Estimates, from a fitted model

ML-estimated E_g [eV]:
MgSnP2 | 1.92
CuInS$_{1.9}$O$_{0.1}$ | 1.42
Mo$_{0.03}$Zr$_{0.97}$S$_2$ | 1.72
SnSbBrO$_2$ | 2.41
K$_{0.9}$Cs$_{0.1}$Cu$_3$S$_2$ (C2/m, no. 12) | 1.48
TbV$_2$Fe$_{0.05}$Bi$_{0.95}$O$_8$ | 2.40
SrYb$_2$Se$_4$ | 1.81
Mn2Te3Pt2S4O24 | 2.39
Pr$_2$Ge$_2$O$_7$ (Fd-3m, no. 227) | 4.46
InBi2Se0.7S3.3Cl (C2/m) | 1.46
ZnInSbS | 0.97
YbKTe$_2$ | 1.63
Ce$_{0.08}$Sm$_{0.92}$F$_3$ | 7.82
AgSrB$_3$S$_6$ | 2.85
LaBiTeO6 | 3.31
Na$_{2.88}$K$_{0.12}$MoClO$_4$ | 4.65
GdZn4Fe2B5O15 | 3.19
La2.82Nd0.18DyCuSe7 | 1.46
Zr$_{0.99}$Co$_{0.01}$O$_2$ | 5.20
BiMgCaF | 1.07
Sr$_2$Ni$_{0.3}$Zn$_{0.7}$TeO$_6$ | 3.97
WBiHgInO$_7$ | 2.97
Be$_2$NCl | 5.40
Si$_3$Se$_3$Ir$_2$ | 1.10